formula & symmetry & case & theory & remark & result \\
\hline
amorphous SiO$_{2}$ covered by Y$_{3}$Lu & - & - & ML-DFT (r2SCAN) & a learned potential made the glass & work of separation W$_{sep}$ without relaxation 3.80 J/m² \\
tetragonal Ca$_{2}$SeSi$_{2}$O$_{7}$ & P-42$_{1}$m, no. 113 & - & ML-r2SCAN+U & - & predicted electronic band gap 3.34 eV \\
bilayer Lu$_{2}$CCl$_{2}$ & - & - & ML-r2SCAN+rVV10 & this method failed a lab check & work of adhesion 0.236 J/m² \\
monoclinic Hf$_{8}$C$_{4}$N$_{3}$ & C2/m, no. 12 & - & ML-DFT-PBEsol & - & bulk modulus B$_{0}$ 240 GPa \\
a-Ta-Ge-S (36 at.% Ge and 15 at.% S, balance Ta) & - & - & ML-DFT (r2SCAN) & a learned potential made the glass & ε(0) 18.9 \\
monolayer SnSe on graphite & - & - & ML-r2SCAN+rVV10 & - & ideal work of separation (unrelaxed) 0.35 J/m² \\
rhombohedral GaSi$_{2}$As & R3m, no. 160 & aluminum at the silicon position (Al$_{\mathrm{Si}}$), at the allowed chemical potentials that minimize its formation energy & ML-r2SCAN+rVV10 with HSE06 band edges & further charges may be stable & formation energy (E$_{F}$ = E$_{g}$/2) 0.17 eV \\
orthorhombic Zn$_{5}$IrTi$_{2}$ & Pbam, no. 55 & - & ML-DFT (r2SCAN) & - & predicted electronic band gap 0.00 eV \\